Estimates from a network trained on simulations for real and hypothetical materials (not calculations):

amorphous Si60Al34Y6 oxynitride with 20% N by ML-r²SCAN (remark: a learned potential made the glass) -> ΔEf -2.60 eV per atom
Rh(100)–ZrS3 monolayer interface by ML-r²SCAN+rVV10 -> unrelaxed work of separation W_sep 3.62 J/m2